Estimated by a model fitted to DFT

hexagonal GaN, interstitial Ga directly beside the Be-on-Ga substitution by surrogate HSE06 → pair binding energy (Be_Ga(-1) + Ga_i(+1) → Be_Ga–Ga_i(0)) 2.3 eV
monoclinic ZrO2 (space group P21/c), nearest-neighbor pair of an extra, interstitial chlorine atom and a Sc_Zr substitution by estimated HSE06 (remark: shallow levels aren't counted) → CBM-referenced depth of ε(+2/+1) 4.67 eV
rhombohedral LaAlO3, 1NN complex of an empty La lattice site with In on the Al sublattice by ML-predicted HSE06 → binding energy at E_F = the valence band's top 0.46 eV
monoclinic Ga2O3, nearest-neighbour pair of the Al_Ga substitutional defect and Ag substituting for Ga by ML-predicted HSE06 → reaction energy gain for Ag_Ga(-2) + Al_Ga(0) → Ag_Ga–Al_Ga(-2) 0.06 eV
4H-SiC, F occupying one C site in the first coordination shell of B occupying one Si site by estimated HSE06 (remark: shallow levels aren't counted) → ε(+2/+1) measured down from the conduction band edge 1.33 eV
monoclinic HfO2, C on O's site next to Cd on Hf's site by ML-predicted HSE06 → stabilization energy of the pair in C_O(+1) + Cd_Hf(-2) → C_O–Cd_Hf(-1) 1.31 eV
wurtzite AlN (space group P63mc), Mn_Al-Te_N pair by ML-HSE06 → binding energy at E_F = the conduction band's bottom 1.27 eV
hexagonal La2O3 (space group P-3m1), nearest-neighbour configuration of the Sr_La substitutional defect and the Sc-on-La substitution by ML-estimated HSE06 (remark: shallow levels aren't counted) → +1/0 level relative to the VBM 0.66 eV